# ML estimates for materials that may not exist (not first-principles results)

the MgSe0.875S0.125/Ga0.75In0.25As interface (substrate: AlAs0.875Sb0.125(110)) was studied in ML-HSE06 + spin-orbit coupling (remark: this method failed a lab check), where its CBM of In0.25Ga0.75As relative to MgS0.125Se0.875 equals -0.76 eV. In0.6875Ga0.3125P/Hg0.0625Mg0.9375S on Hg0.3125Mg0.6875S(001) was studied in ML-HSE06 + spin-orbit coupling (remark: this method failed a lab check), where its CBM of Hg0.0625Mg0.9375S relative to In0.6875Ga0.3125P equals 0.38 eV. Within ML-HSE06 + spin-orbit coupling, GaP/In0.125Al0.1875Ga0.6875As on GaAs0.125Sb0.875(001) (remark: this method failed a lab check) is found to have a CBM of In0.125Al0.1875Ga0.6875As relative to GaP of 0.02 eV. the Ga0.8125In0.1875Sb/Al0.25In0.75Sb interface (substrate: GaSb(001)) was studied in ML-HSE06 + spin-orbit coupling (remark: this method failed a lab check), where its CBM of In0.75Al0.25Sb relative to In0.1875Ga0.8125Sb equals 0.24 eV. Within ML-HSE06 + spin-orbit coupling, the Cd0.3125Zn0.6875Se/Ga0.875Al0.125As interface (substrate: InP0.9375Sb0.0625(110)) (remark: this method failed a lab check) is found to have a CBM of Al0.125Ga0.875As relative to Zn0.6875Cd0.3125Se of -0.14 eV. the CdSe/Zn0.1875Cd0.8125Se0.375Te0.625 interface (substrate: ZnTe(001)) was studied in ML-HSE06 + spin-orbit coupling (remark: this method failed a lab check), where its CBM of Zn0.1875Cd0.8125Se0.375Te0.625 relative to CdSe equals 0.45 eV. the MgS/In0.6875Al0.25Ga0.0625As interface (substrate: GaAs(001)) was studied in ML-HSE06 + spin-orbit coupling (remark: this method failed a lab check), where its CBM of In0.6875Al0.25Ga0.0625As relative to MgS equals -0.77 eV. Within ML-HSE06 + spin-orbit coupling, the In0.375Ga0.625As0.125Sb0.875/Ga0.6875Al0.3125Sb interface (substrate: In0.1875Ga0.8125Sb(001)) (remark: this method failed a lab check) is found to have a CBM of Al0.3125Ga0.6875Sb relative to In0.375Ga0.625As0.125Sb0.875 of 0.49 eV. the ZnS0.25Se0.375Te0.375/Ga0.6875In0.3125As interface (substrate: InP(001)) was studied in ML-HSE06 + spin-orbit coupling (remark: this method failed a lab check), where its CBM of In0.3125Ga0.6875As relative to ZnS0.25Se0.375Te0.375 equals -0.73 eV. Within ML-HSE06 + spin-orbit coupling, In0.4375Ga0.5625As0.625P0.375/GaAs0.5625P0.4375 on InP(001) (remark: this method failed a lab check) is found to have a CBM of GaAs0.5625P0.4375 relative to In0.4375Ga0.5625As0.625P0.375 of 0.24 eV. the In0.3125Ga0.6875As0.375P0.625/GaP interface (substrate: GaAs(110)) was studied in ML-HSE06 + spin-orbit coupling (remark: this method failed a lab check), where its CBM of GaP relative to In0.3125Ga0.6875As0.375P0.625 equals 0.06 eV. In0.6875Al0.3125As/AlAs on InAs(001) was studied in ML-HSE06 + spin-orbit coupling (remark: this method failed a lab check), where its CBM of AlAs relative to In0.6875Al0.3125As equals 0.42 eV. the GaSb/Cd0.6875Zn0.3125Te interface (substrate: InP(001)) was studied in ML-HSE06 + spin-orbit coupling (remark: this method failed a lab check), where its CBM of Zn0.3125Cd0.6875Te relative to GaSb equals -0.04 eV. Within ML-HSE06 + spin-orbit coupling, the Ge0.9375Si0.0625/Ge0.375Si0.625 interface (substrate: Si0.875Ge0.125(001)) (remark: this method failed a lab check) is found to have a CBM of Si0.625Ge0.375 relative to Si0.0625Ge0.9375 of -0.23 eV. In0.25Al0.75As0.75Sb0.25/Hg0.125Cd0.875S on InP(001) was studied in ML-HSE06 + spin-orbit coupling (remark: this method failed a lab check), where its CBM of Hg0.125Cd0.875S relative to In0.25Al0.75As0.75Sb0.25 equals -1.06 eV. Within ML-HSE06 + spin-orbit coupling, GaSb/AlP0.1875Sb0.8125 on InAs(001) (remark: this method failed a lab check) is found to have a CBM of AlP0.1875Sb0.8125 relative to GaSb of 0.17 eV.